Machine-learning estimates, not calculations

diamond cubic Si (Fd-3m), single Ni interstitial adjacent to O occupying one Si site by ML-estimated HSE06 (remark: shallow levels aren't counted) → transition level above valence band (+1/0) 0.33 eV
4H-SiC, complex of Ni on the Si site and the C vacancy by ML-estimated HSE06 (remark: shallow levels aren't counted) → -1/-2 ionization level above the VBM 2.46 eV
monoclinic HfO2, nearest-neighbour configuration of S on the O sublattice and substitutional Y on the Hf site by ML-HSE06 → binding energy (positive if they attract) (between neutral defects) 1.61 eV
wurtzite AlN, Ga on N's site next to a vacancy of Al by ML-HSE06 (remark: shallow levels aren't counted) → charge transition level (-1/-2) below the conduction band minimum 1.62 eV
Ge (Fd-3m), substitutional H on the Ge sublattice diffusing with a Ge vacancy in charge state -1, diamond-cubic by ML-estimated r2SCAN → activation energy for migration 1.28 eV
θ-Al2O3, Hf on Al's site next to interstitial Ni by surrogate HSE06 → charge-neutral pair binding energy 0.75 eV
monoclinic ZrO2 (P21/c), first-neighbour pair formed by W substituting for Zr and substitutional N on the O site by ML-estimated HSE06 (remark: shallow levels aren't counted) → ε(0/-1) referenced to the valence band edge 4.05 eV